Properties predicted by machine learning (not simulated directly).

compound, space group, system, method, remark, result
CaHgCdF6, P-6, -, ML-r²SCAN+rVV10, -, mh 5.7 m_0
Al9Co3Si10SnPt9, P1, "neutral Pt vacancy, Pt-rich", ML-DFT-PBEsol, -, formation enthalpy 2.21 eV
RaYAgTe3, "P-1, #2", "(-111) surface, from the bulk band edges", ML-hybrid DFT (HSE06), -, ionization energy 4.58 eV
Mo85Zr7Al3B5 glass (at.%), -, -, ML-DFT (r2SCAN), a learned potential made the glass, volumetric mass density 9.27 g/cm³
film of TiIr3 on ZnO(10-10), -, -, ML-r²SCAN with HSE06 band edges, this method failed a lab check, Ec − EF at the interface -0.13 eV
In2Al3As5, Ccce, -, "ML-r²SCAN+rVV10, quasi-harmonic to first order", -, r2SCAN-calculated average linear thermal expansivity at T = 300 K 5.0 ppm/K
GaN–amorphous Hf0.6Dy0.4O1.8 interface, -, -, ML-r²SCAN with hybrid band edges, a learned potential made the glass; this method failed a lab check; 4f levels left out, electron barrier height 1.74 eV
YGe(001) on ZnF2(110), -, -, ML-r²SCAN+rVV10, this method failed a lab check, work of separation (WoS) 1.36 J m-2
CaHgTi2O6, P31m, -, ML-DFT (r2SCAN), -, shear elastic modulus 56 GPa
La3AuO6, "P-1, #2", -, ML-r²SCANh, -, optical dielectric constant 4.44
LiTl(100)/Gd2O3(110) interface, -, -, ML-r²SCAN+rVV10 with HSE06 band edges, this method failed a lab check; 4f levels left out, Ec − EF at the interface 1.13 eV
amorphous Hf57Ta28Al15 oxide, -, -, ML-r²SCAN with HSE06's shift, a learned potential made the glass; this method failed a lab check, predicted optical band gap (Tauc) 4.96 eV
amorphous Ga13As48Se39 (at.%), -, -, an ML model of a learned potential, -, volumetric mass density 4.54 g/cm³
Cd2BeTe3, "P31, #144", (11-20) surface, ML-DFT (r2SCAN), -, ionization energy 5.56 eV
"C2/m Hf2Te(001) on Fm-3m CdF2(111), fit 3", -, -, ML-r²SCAN+rVV10 with HSE06 band edges, this method failed a lab check, Ec − EF at the interface 0.08 eV
Pa2N3F, "C2/m, #12", "neutral protactinium vacancy (V_Pa), in the protactinium-rich limit", ML-DFT (r2SCAN), -, formation enthalpy 10.80 eV
BaSr5Al3InAs8, "Cc, #9", T/K = 300, ML-r²SCAN+rVV10, -, kL (no isotope scattering) 1.19 W/m·K
"amorphous SiO2/HfO2 with a mixed-oxide dipole layer (75% Sn, 25% Ba)", -, -, ML-DFT (r2SCAN), a learned potential made the glass; this method failed a lab check; the HfO2 is largely crystalline, threshold voltage shift -0.442 V
LiPrTiO4, Fdd2, (110) surface, ML-DFT (r2SCAN), -, surface energy γ 1.04 J m-2
film of Hf2Ga3 on Si(001), -, -, ML-DFT (r2SCAN), -, interfacial energy σ 0.85 J m-2
Fe9Pd3N2, "P-3m1, #164", -, ML-DFT (r2SCAN), -, predicted band gap 0.00 eV
Sc8TiMn4Al3, "Pmmm, #47", -, ML-DFT (r2SCAN), without LO-TO splitting, highest optical phonon frequency at Γ 296 1/cm
LaPd3(111) on Ca3Ti2O7(100), -, -, ML-r²SCAN+rVV10, this method failed a lab check, work of separation (WoS) 1.27 J m-2
SeO (selenium monoxide), "Pca21, #29", (010) surface, ML-r²SCAN+rVV10, -, surface energy γ 0.21 J m-2
monolayer ZrSe2 on CoSi2(111), -, -, ML-r²SCAN+rVV10 with HSE06 band edges, this method failed a lab check, Ec − EF at the interface 0.30 eV
TiReOs6, "P-6m2, #187", -, ML-DFT (r2SCAN), -, predicted band gap 0.00 eV
amorphous Ge9Te82S9 (at.%), -, -, ML-r²SCAN+rVV10, a learned potential made the glass, E_form 0.08 eV/atom
Ag2ZnGeS4, "Pmn21, #31", "Ag_Zn + Zn_Ag antisite pair, charge: 0", ML-DFT (r2SCAN), -, formation energy of a pair of neighbouring anti-site defects 0.27 eV
MgMo6Se8, R-3, -, ML-DFT (r2SCAN), -, predicted band gap 0.00 eV
NaLi2InCl6, "R3, #146", -, ML-DFT (r2SCAN), -, r2SCAN-calculated ε_inf 2.89
"In0.375Ga0.625As0.8125Sb0.1875–InGaAs (87.5% In) heterointerface, strained to InP (001)", -, -, ML-HSE06+SOC, this method failed a lab check, conduction-band offset (In0.875Ga0.125As minus In0.375Ga0.625As0.8125Sb0.1875) -0.23 eV
Pa8HfS17, P31m, -, ML-r²SCAN+D4, -, bulk elastic modulus 81 GPa